Estimated by a model fitted to DFT

monoclinic HfO2 (space group P21/c), W on Hf's site next to interstitial Cu / ML-estimated HSE (remark: shallow levels aren't counted) / (4+/3+) transition level above the valence band: 1.73 eV